Rough figures, taken from calculations and perturbed at random

Q: What does approximate HSE06 give for the V_Cd-V_Cd complex in zinc-blende CdTe [F-43m] (remark: v_Cd–v_Cd(0) can rearrange into a lower defect; the host may rearrange around v_Cd–v_Cd(0); v_Cd–v_Cd can rearrange into a lower defect)?
A: The fixed-charge binding energy (q = 0) is 1.27 eV.

Q: What does approximate HSE06 give for one Al atom in place of a host Hf atom and Ga substituting for Hf on neighbouring sites in HfZrO4 [Pc] (an ordered alloy) (remark: some electrons of Al_Hf–Ga_Hf(-4) may be the host's own; Al_Hf–Ga_Hf(-4) may not be converged; some electrons of Ga_Hf(-3) may be the host's own; the host may rearrange around Ga_Hf(-3))?
A: The equilibrium binding energy at the conduction band's bottom is 0.54 eV.

Task: estimate the approximate HSE06 result for Ta on Hf's site next to interstitial H in polar orthorhombic HfO2.
Answer: binding energy (positive if they attract) (Fermi level at mid-gap) -0.34 eV

Task: estimate the approximate HSE06 result for Ga on Al's site next to a vacancy of O in α-Al2O3 [R-3c].
Answer: equilibrium binding energy at the valence band's top 0.45 eV

Task: estimate the approximate HSE06 result for the nearest-neighbour configuration of the F_i defect and a vacancy on the Si sublattice in zinc-blende SiGe (an ordered alloy) (remark: v_Si–F_i(0) can rearrange into a lower defect; F_i(+1) can rearrange into a lower defect; F_i can rearrange into a lower defect).
Answer: fixed-charge binding energy for v_Si(-1) + F_i(+1) → v_Si–F_i(0) 1.45 eV

Q: What does approximate HSE06 give for the Be_In-Zn_In complex in zinc-blende InP?
A: The binding energy (positive if they attract) (Be_In(-1) + Zn_In(-1) → Be_In–Zn_In(-2)) is -0.02 eV.

Q: What does approximate HSE06 give for the Hf_Ga substitutional defect and the Ti-on-Ga substitution side by side in monoclinic Ga2O3?
A: The pair binding energy at total charge +2 is -0.56 eV.

Task: estimate the approximate HSE06 result for a nearest-neighbor pair of the titanium vacancy and a F_O substitution in tetragonal SrTiO3 [I4/mcm] (remark: sensitive to the host's soft mode; the perfect host can distort, which the reference lacks; the host may rearrange around F_O–v_Ti(+1); F_O–v_Ti can rearrange into a lower defect; the host may rearrange around v_Ti(0); v_Ti can rearrange into a lower defect).
Answer: binding energy with the Fermi level at the host's own trapped hole's level 0.63 eV

Q: What does approximate HSE06 give for a vacancy left by a missing O atom directly beside one B atom in place of a host Si atom in α-quartz SiO2?
A: The binding energy when E_F lies at mid-gap is 1.89 eV.

Q: What does approximate HSE06 give for the nearest-neighbour pair of S substituting for Si and the Al-on-Si substitution in diamond cubic Si [Fd-3m]?
A: The pair binding energy (Al_Si(-1) + S_Si(+2) → Al_Si–S_Si(+1)) is 2.09 eV.

Task: estimate the approximate HSE06 result for the 1NN complex of S occupying one O site with Li at a site normally held by Zn in wurtzite ZnO [P63mc] (remark: Li_Zn probably holds its hole too weakly here).
Answer: energy gain upon Li_Zn(-1) + S_O(0) → Li_Zn–S_O(-1) 0.26 eV

Q: What does approximate HSE06 give for the first-neighbour pair formed by Mg occupying one Ti site and Ga occupying one Ti site in rutile TiO2 (remark: sensitive to the host's soft mode)?
A: The pair binding energy at total charge -3 is -0.09 eV.

Task: estimate the approximate HSE06 result for a nearest-neighbor pair of a hydrogen atom at an interstitial site and a vacancy on the silicon site in hafnon, HfSiO4 (remark: v_Si(-4) may not be converged; v_Si can rearrange into a lower defect).
Answer: energy gain upon v_Si(-4) + H_i(+1) → v_Si–H_i(-3) 3.73 eV

Q: What does approximate HSE06 give for S on As's site next to S on As's site in In0.5Ga0.5As, with In and Ga in alternate (001) planes (the real alloy is mostly random)?
A: The binding energy for all-neutral constituents is -0.26 eV.

Q: What does approximate HSE06 give for O on the As sublattice in the first coordination shell of Te at a site normally held by As in ZB GaAs (remark: the host may rearrange around O_As–Te_As(0))?
A: The binding energy, neutral complex from neutral partners is 1.15 eV.

Task: estimate the approximate HSE06 result for the nearest-neighbour pair of the Ga vacancy and Ge occupying one Ga site in wurtzite GaN.
Answer: binding energy (attraction positive) for Ge_Ga(+1) + v_Ga(-1) → Ge_Ga–v_Ga(0) 0.83 eV

Q: What does approximate HSE06 give for F substituting for O paired with Sn replacing a Ga atom in crystalline InGaZnO4, with Ga and Zn ordered in rows?
A: The fixed-charge binding energy (q = +2) is -0.89 eV.

Task: estimate the approximate HSE06 result for Be on Al's site next to Sc on Al's site in wurtzite AlN.
Answer: binding energy (attraction positive) for Be_Al(0) + Sc_Al(0) + h⁺ → Be_Al–Sc_Al(+1) 0.28 eV

Task: estimate the approximate HSE06 result for a C atom occupying a B site next to a B vacancy in cubic BN.
Answer: pair binding energy (C_B(+1) + v_B(-2) → C_B–v_B(-1)) 1.74 eV

Task: estimate the approximate HSE06 result for the nearest-neighbour pair of the H_i defect and one H atom in an interstitial position in 3C-SiC [F-43m].
Answer: complex binding energy for total charge 0 1.26 eV

Q: What does approximate HSE06 give for a complex of substitutional F on the O sublattice and N in place of one O atom in bixbyite Sc2O3 (remark: the host may rearrange around F_O–N_O(+5))?
A: The binding energy for F_O(+1) + N_O(+4) → F_O–N_O(+5) is -0.39 eV.

Q: What does approximate HSE06 give for Ge substituting for Y immediately neighbouring a single Ge atom replacing Y in cubic Y2O3?
A: The defect-pair binding energy for Ge_Y(-1) + Ge_Y(-1) → Ge_Y–Ge_Y(-2) is 0.48 eV.

Task: estimate the approximate HSE06 result for the nearest-neighbour pair of F on the O sublattice and a single N atom replacing O in zircon-type ZrSiO4.
Answer: neutral complex dissociation energy 4.12 eV

Task: estimate the approximate HSE06 result for the Sb_Ge-F_i pair in germanium.
Answer: binding energy (positive if they attract) (Fermi level at the conduction band's bottom) 0.27 eV

Q: What does approximate HSE06 give for Ge substituting for Zr next to Sr on the Zr sublattice in monoclinic ZrO2?
A: The complex binding energy with E_F at the conduction band's bottom is -0.36 eV.

Task: estimate the approximate HSE06 result for one As atom in place of a host C atom as a nearest neighbour of Al at a site normally held by C in diamond.
Answer: complex binding energy for total charge +2 0.37 eV

Task: estimate the approximate HSE06 result for a vacant zinc site beside indium substituting for zinc in zinc-blende ZnSe (remark: the host may rearrange around In_Zn–v_Zn(+1)).
Answer: binding energy of the complex formed via In_Zn(+1) + v_Zn(0) → In_Zn–v_Zn(+1) 0.29 eV

Q: What does approximate HSE06 give for C on N's site next to interstitial H in β-Si3N4?
A: The binding energy (positive if they attract) (Fermi level at mid-gap) is 2.05 eV.